Surrogate-model predictions

ML-estimated r²SCAN+rVV10 run on interface between Re(0001) and B-terminated ZrB₂(0001) (remark: this method has passed no lab check, and failed one on pairs that react) finished: interfacial cleavage energy = 5.89 J m⁻²